# Estimates from a network trained on simulations for possibly hypothetical materials (not first-principles results)

Compound  Space group  System  Theory  ΔE_f [eV]
Zr6Mn8Al3Tl9Ru4  Cmmm, No. 65  neutral vacancy on the Tl sublattice, Tl-rich  ML-r2SCAN meta-GGA  0.8
Sc6Al4Ga9  P3m1  neutral Al vacancy, Al-rich  ML-r2SCAN meta-GGA  0.8
La2YScS6  P2_1/c, No. 14  neutral vacancy on the S sublattice, S-rich  ML-r2SCAN meta-GGA  4.6
Rb2Os3O5Cl7  C2/c  neutral O vacancy, O-rich  ML-r2SCAN meta-GGA  3.7
LiCaHfH6  Fmmm, No. 69  neutral vacancy on the Li sublattice, Li-rich  ML-r2SCAN meta-GGA  1.3
BaZrF6  R-3  neutral Ba vacancy, Ba-rich  ML-r2SCAN meta-GGA  15.8
C5H6N2  P2_12_12_1, No. 19  neutral vacancy on the C sublattice, C-rich  ML-r2SCAN meta-GGA  0.2
PdW  Amm2, No. 38  neutral vacancy on the Pd sublattice, Pd-rich  ML-r2SCAN meta-GGA  2.2
Ca5Au2Sb  I4/mcm, No. 140  neutral vacancy on the Ca sublattice, Ca-rich  ML-r2SCAN meta-GGA  1.2
Gd2ScO2  I4/mmm, No. 139  neutral vacancy on the O sublattice, O-rich  ML-r2SCAN+rVV10  6.8
Gd5Ru2O12  C2/m, No. 12  neutral vacancy on the Gd sublattice, Gd-rich  ML-r2SCAN meta-GGA  12.3
RbBiTe2  P-3m1  neutral Bi vacancy, Bi-rich  ML-r2SCAN+rVV10  3.1